Estimated by a model fitted to DFT

formula	theory	remark	work of separation [J m⁻²]
K(110) in contact with V-terminated 211 MAX-type V₂AlC(0001)	ML-estimated r2SCAN+rVV10	this method has passed no lab check, and failed one on pairs that react	1.04